Predictions of a model fitted to DFT for possibly hypothetical materials (not simulated directly):

Within ML-HSE06 + SOC, the GaSb0.625As0.375/In0.1875Ga0.8125As0.875Sb0.125 heterojunction on a (001) GaAs substrate (remark: this method failed a lab check) is found to have a valence band lineup (first layer measured from the second layer) of 0.50 eV.